compound, space group, case, functional, remark, result
Cd4 Mg1 S5, "R3m, no. 160", "point defect Vac(S), growth conditions most conducive to defect formation", ML-r²SCAN+rVV10 with HSE06 band edges, further charges may be stable, formation energy in the -1 charge state with the Fermi level at the valence band maximum 4.05 eV
Mg1 Mo2 O5, "Cmcm, no. 63", (021)-oriented surface, ML-r²SCAN+U, -, half the trace of the surface stress tensor (tensile positive) 1.01 N/m
Pd2 Rh3 Si1, "P4/mmm, no. 123", -, ML-r2SCAN, -, universal anisotropy 0.78
Cr4SnC2As, P-6m2, -, ML-r2SCAN, -, longitudinal speed of sound 5.74 km/s